# Learned estimates of DFT results for real and hypothetical materials (not calculations)

Compound  Functional  Remark  Formation energy [eV/atom]
melt-quenched amorphous Ga0.72Ge0.28  ML-r²SCAN+D3  a learned potential made the glass  -0.41
amorphous Ge24Si13Se63  ML-r²SCAN+D3  a learned potential made the glass  -0.26
glassy Ge0.38Sb0.17Te0.45  ML-r²SCAN+D3  a learned potential made the glass  0.06
glassy silicon lanthanum oxynitride (La/(Si+La) = 0.26, N/(N+O) = 0.22)  ML-r²SCAN  a learned potential made the glass  -2.68